ML-r²SCAN gives sodium lithium manganese phosphide (Na2LiMnP2) (space group Ibam, No. 72) a largest atomic moment of 3.65 μB.

ML-HSE gives Pb2MnWO6 (space group Pnma) a largest atomic moment of 4.3 μB.

ML-r2SCAN+rVV10 predicts that Sr3Mn3CrSn3As7 (space group R-3m, No. 166) has a largest atomic moment of 4.0 μB.

ML-r2SCAN+U gives gadolinium yttrium oxide (Gd4Y2O9) (space group Iba2, No. 45) a largest atomic moment of 6.9 μB.

ML-r²SCAN predicts that Ca12SeV7O32 (space group P1, No. 1) has a largest atomic moment of 0.385 μB.

ML-r²SCAN gives bismuth ruthenium protactinium oxide (Bi7Ru16PaO48) (space group P-31m, No. 162) a largest atomic moment of 1.22 μB.

ML-r²SCAN predicts that the La-U-Cr-Fe compound La4U12Cr5Fe15 (space group P63/mmc, No. 194) has a largest atomic moment of 2.69 μB.

ML-r²SCAN predicts that manganese niobium molybdenum sulfide (Mn2Nb4MoS14) (space group P-6m2, No. 187) has a largest atomic moment of 2.95 μB.